Q: What does ML-HSE06 hybrid DFT give for Sr6SbP3 (I-42d)?
A: The predicted band gap is 1.65 eV.